Surrogate-model predictions for known or invented materials

Hf5Cd4In6O20 (P-1)
functional: ML-r²SCAN
cell volume per atom: 14 Å³/atom

LiFe3CoNi9Ir2 (P6_3mc, no. 186)
functional: ML-r²SCAN
cell volume per atom: 11 Å³/atom

CeHfMg2Sb3Pt2 (Pmmm, no. 47)
functional: ML-r²SCAN+rVV10
cell volume per atom: 23 Å³/atom

ScOH (Pnma, no. 62)
functional: ML-r²SCAN
cell volume per atom: 9.5 Å³/atom

V21GaCo2MoW3 (P2_1/c, no. 14)
functional: ML-r²SCAN
cell volume per atom: 13 Å³/atom

Bi2Cu3Ag6 (Cmcm, no. 63)
functional: ML-r²SCAN
cell volume per atom: 19 Å³/atom

Al6Fe11SiC (P1)
functional: ML-r²SCAN
cell volume per atom: 12 Å³/atom

Mn7NbAs6S14O2 (C2/m, no. 12)
functional: ML-r²SCAN
cell volume per atom: 20 Å³/atom

YNiO3 (yttrium nickelate) (R-3, no. 148)
functional: ML-r²SCAN+U
cell volume per atom: 11 Å³/atom

Ba2PdAuP2 (P-6m2, no. 187)
functional: ML-r²SCAN
cell volume per atom: 25 Å³/atom

Ge38H32O4Si4 (P-1)
functional: ML-r²SCAN+rVV10
cell volume per atom: 17 Å³/atom

RbLuBeSe3 (Cmcm)
functional: ML-HSE06
cell volume per atom: 27 Å³/atom

YLi3Te3 (R-3)
functional: ML-r²SCAN+rVV10
cell volume per atom: 27 Å³/atom

Fr2KScCl6 (Fm-3m, no. 225)
functional: ML-r²SCAN+rVV10
cell volume per atom: 32 Å³/atom

Nb2ZnCo9 (P4/mmm, no. 123)
functional: ML-r²SCAN
cell volume per atom: 12 Å³/atom

Ba2YAlO5 (I4/mcm, no. 140)
functional: ML-HSE06
cell volume per atom: 15 Å³/atom